{"formula": "In2ScTi3S8", "sg": "Pc, monoclinic", "xc": "ML-r2SCAN meta-GGA", "bulk modulus [GPa]": 39.0}
{"formula": "LaCu2SnN", "sg": "Cmcm, orthorhombic", "xc": "ML-GGA-PBEsol", "bulk modulus [GPa]": 111}
{"formula": "Fe2Rh2H", "sg": "Cmce, orthorhombic", "xc": "ML-r2SCAN meta-GGA", "bulk modulus [GPa]": 201}
{"formula": "KC4O3SF9", "sg": "P-1, triclinic", "xc": "ML-r²SCAN+rVV10", "bulk modulus [GPa]": 13.5}
{"formula": "Ra2ZnP2", "sg": "Ibam, orthorhombic", "xc": "ML-r2SCAN meta-GGA", "bulk modulus [GPa]": 40.3}
{"formula": "Zr3GaN", "sg": "Imma", "xc": "ML-r2SCAN meta-GGA", "bulk modulus [GPa]": 146}
{"formula": "Ti3V13", "sg": "Amm2, orthorhombic", "xc": "ML-r2SCAN meta-GGA", "bulk modulus [GPa]": 127}
{"formula": "Ca9Sb2PN3", "sg": "P4/mmm, tetragonal", "xc": "ML-r2SCAN meta-GGA", "bulk modulus [GPa]": 63}
{"formula": "Mn3In2Fe6Cu3B4", "sg": "P-62m, hexagonal", "xc": "ML-r2SCAN meta-GGA", "bulk modulus [GPa]": 149}
{"formula": "Hf4MnGe3", "sg": "Im-3m", "xc": "ML-r2SCAN meta-GGA", "bulk modulus [GPa]": 131}
{"formula": "Mg6ZrSn", "sg": "Amm2, orthorhombic", "xc": "ML-r2SCAN meta-GGA", "bulk modulus [GPa]": 50.6}
{"formula": "Sr2Y2Sn2S", "sg": "I4/mmm, tetragonal", "xc": "ML-r2SCAN meta-GGA", "bulk modulus [GPa]": 46.2}
{"formula": "ordered Ni3Sn0.25Ge0.75", "sg": "P4/mmm, tetragonal", "xc": "ML-r2SCAN meta-GGA", "bulk modulus [GPa]": 208}
{"formula": "Fe4GaB4", "sg": "Immm, orthorhombic", "xc": "ML-r2SCAN meta-GGA", "bulk modulus [GPa]": 216}
{"formula": "ordered AuIn0.5Ga0.5Te2", "sg": "Cmcm, orthorhombic", "xc": "ML-r²SCAN+rVV10", "bulk modulus [GPa]": 39.2}
{"formula": "Na2EuSiCO6", "sg": "P3121, trigonal", "xc": "ML-r2SCAN meta-GGA", "bulk modulus [GPa]": 73}